Estimated by a model fitted to DFT

formula  symmetry  system  theory  remark  result
4H-SiC  -  F interstitial adjacent to In occupying one Si site  surrogate HSE06  shallow levels aren't counted  transition level for +1/0 relative to the VBM 0.08 eV
InGaZnO4  P2/m  Sr on Zn's site next to Sr on Zn's site, an ordered alloy  ML-HSE06  shallow levels aren't counted  location of ε(+2/+1) above the valence band edge 0.04 eV
tungstenite (WS2)  P63/mmc  single Sc atom replacing W and Sb substituting for W side by side  estimated HSE06  shallow levels aren't counted  thermodynamic charge transition level (-1/-2) from the valence band 0.39 eV
zinc-blende GaAs  -  nearest-neighbor pair of substitutional tungsten on the gallium sublattice and boron replacing a gallium atom  ML-predicted HSE06  shallow levels aren't counted  transition level above valence band (0/-1) 1.33 eV
silicon  -  oxygen on the silicon site beside an indium atom occupying a silicon site  surrogate HSE06  shallow levels aren't counted  +1/0 level, VBM-referenced 0.67 eV
HfZrO4  Pc  extra, interstitial lithium atom beside substitutional potassium on the hafnium sublattice, an ordered alloy  ML-predicted HSE06  shallow levels aren't counted  transition level above valence band (-2/-4) 5.54 eV
rutile SnO2  P42/mnm  one Zn atom in place of a host Sn atom and Sc on the Sn sublattice side by side  estimated HSE06  shallow levels aren't counted  energy of the -2/-3 transition above the valence band top 2.14 eV
rhombohedral perovskite LaAlO3  -  one N atom in place of a host O atom as a nearest neighbour of Ti occupying one La site  estimated HSE06  shallow levels aren't counted  +1/0 level relative to the VBM 1.61 eV
HfSiO4  I41/amd  Be on Hf's site next to Sn on Si's site  surrogate HSE06  shallow levels aren't counted  transition level above valence band (-2/-4) 6.34 eV
diamond  -  As occupying one C site and the Li_i defect on neighbouring sites  surrogate HSE06  shallow levels aren't counted  thermodynamic charge transition level (+2/+1) from the valence band 2.56 eV
tetragonal SrTiO3  -  Hf on the Ti site next to a Zr atom occupying a Sr site  estimated HSE06  shallow levels aren't counted  +2/+1 ionization level above the VBM 3.22 eV
cubic CdTe  -  Cl_i interstitial next to an extra, interstitial Cr atom  ML-predicted HSE06  shallow levels aren't counted  transition level for +1/0 relative to the VBM 0.66 eV
cubic BAs  -  In_B-Ta_B pair  ML-HSE06  shallow levels aren't counted  +1/0 level, VBM-referenced 1.27 eV
hexagonal La2O3  -  Ba_La-Be_La pair  surrogate HSE06  shallow levels aren't counted  -2/-4 thermodynamic level (from VBM) 5.21 eV
monoclinic HfO2  -  complex of niobium at a hafnium site and niobium in place of one hafnium atom  ML-HSE06  shallow levels aren't counted  transition level above valence band (-1/-2) 4.8 eV
β-Si3N4  -  Be on Si's site next to interstitial O  ML-estimated HSE06  shallow levels aren't counted  ε(0/-1) − E_V 1.01 eV